Predictions of a model fitted to DFT for known or invented materials (not first-principles results).

With ML-r2SCAN+rVV10, we obtain for TiGeO₄ (space group #166) a formation energy per atom of -2.46 eV atom⁻¹.

With ML-HSE, we obtain for Al₂CaH₈ (space group #12) a predicted band gap of 4.60 eV.

With ML-r²SCAN, we obtain for UCe₄S₁₀ (space group #87) a static dielectric constant of 30.2.

Calculations on BaSb₂O₄ (space group #12) with ML-r²SCAN yield a predicted band gap of 3.32 eV.

With ML-r²SCAN, we obtain for the Pd₂Y₇CaGeSi₆As₃(111) surface (space group #8) a γ_surf of 1.04 J/m2.

With ML-r2SCAN+U, we obtain for Fe₂Ca₃Te₂O₁₂ (space group #1) a hole mass of 3.8 m₀.

With ML-r2SCAN+rVV10, we obtain for amorphous HfO₂–SrO–Al₂O₃ (94.9 mol% HfO₂, 4 mol% SrO, 1 mol% Al₂O₃) (remark: a learned potential made the glass) a mass per unit volume of 9.20 g/cm³.

With ML-GGA-PBEsol, we obtain for AlTe (space group Fm-3m) a shear modulus of elasticity of 25.4 GPa.

Calculations on Mg on Na's site in NaAuO2 (space group C2/m) with ML-DD-RSH-CAM (remark: further charges may be stable) yield a charge-state transition level (0/-) referenced to the VBM of 3.78 eV.

With ML-r2SCAN with HSE06 band edges, we obtain for Mg on Bi's site in SrBi2F8 (space group C2/m) (remark: further charges may be stable) a charge-state transition level (0/-) referenced to the VBM of 1.53 eV.

With ML-r2SCAN+rVV10, we obtain for ThLi₈Se₆ (space group #148) a shear modulus of elasticity of 23.2 GPa.

With ML-r²SCAN, we obtain for amorphous In₂O₃–Ga₂O₃–ZnO (48.3 mol% In₂O₃, 21.2 mol% Ga₂O₃, 30.5 mol% ZnO) (remark: a learned potential made the glass) a static dielectric constant of 14.7.

With ML-r2SCAN+U+rVV10 and HSE06, we obtain for Sr3MgAl3Fe7O17 (space group Pmma) a static dielectric constant of 15.8.

With ML-r2SCAN+rVV10, we obtain for bilayer NbCoTe₂ (remark: this method failed a lab check) an energy per unit area required to separate the layers of 0.372 J/m2.

Calculations on LaTiP₂O₈ (space group #5) with ML-r2SCAN+U (remark: without LO-TO splitting) yield a highest-frequency Γ mode without LO–TO splitting of 1131 1/cm.

With ML-r²SCAN, we obtain for a dilute Si dopant in W (tungsten) (space group #223) an impurity solution energy relative to its pure element of 0.19 eV.

Calculations on interstitial H in La3Ga5O12 (space group Ia-3d) with an ML model of the study of a defect (r2SCAN, against HSE06's band edges) (remark: further charges may be stable) yield a defect formation energy (DFE) with EF at the center of the band gap, under defect-favoring growth conditions of 0.38 eV.

With ML-r2SCAN+rVV10, we obtain for amorphous (ZnO)₀.₃₉(SiO₂)₀.₃₉(WO₃)₀.₂₂ (remark: a learned potential made the glass) a Young's modulus of 55 GPa.

Calculations on Li₃AsO₄ (lithium arsenate) (space group #173) (evaluated at temperature T = 300 K) with ML-r²SCAN yield a κL (isotopically pure) of 11.3 W m⁻¹ K⁻¹.

With ML-r2SCAN+U, we obtain for the RuSr₃O₆(111) surface (space group #14) a valence band maximum below the vacuum level of 5.05 eV.

With ML-r²SCAN, we obtain for Mn₄MgP₂ (space group #65) a predicted band gap of 0.00 eV.

With ML-r²SCAN, we obtain for Al₃InY₂O₉ (space group #185) (temperature: 300) an average lattice thermal conductivity κL at room temperature without isotope scattering (Boltzmann transport equation, r2SCAN) of 10.6 W m⁻¹ K⁻¹.

Calculations on the Zr₃C₂N(103) surface (space group #71) with ML-r²SCAN yield an E_vac − EF of 3.06 eV.

With ML-r²SCAN, we obtain for a neutral vacancy on the N sublattice (VN) in Ga₃LuN₄ (space group #8) (N-rich) a defect formation energy of 2.71 eV.